Values estimated by a neural network for real and hypothetical materials (not simulated directly).

## CuCd₂O₃ (space group P2₁/c, monoclinic)
ML-r2SCAN+U and HSE06 results
electronic contribution to the dielectric constant: 5.3

## Cr₂W₃O₁₂ (space group Ia-3d, cubic)
ML-r2SCAN0 results
E_f: -2.3 eV atom⁻¹

## Nb₃Ir/AlN(000-1) interface
ML-DFT-r2SCAN results
interfacial energy γ: 2.5 J/m²

## WCrPd₂ (space group Amm2, orthorhombic)
ML-DFT-r2SCAN results
E_f: 0.1 eV atom⁻¹

## CaAl2 on AlGaN2(000-1)
ML-DFT-r2SCAN results
interfacial energy γ: 0.3 J/m²

## CsK3Rb4Bi8 (space group C2/c), Bi vacancy
ML-DFT-HSE06 results
remark: further charges may be stable
E(0/+) - E_VBM: 0.6 eV

## crystalline Al₃IrC₄ on top of Al₂O₃, with 7 O/nm² at the interface
ML-DFT-r2SCAN results
remark: a learned potential made the glass; this method failed a lab check
effective gate work function φm,eff: 4.4 eV

## glassy NbPGeOx (Nb:P:Ge = 42:41:17)
ML-r2SCAN+rVV10 results
remark: a learned potential made the glass
E_form: -2.5 eV atom⁻¹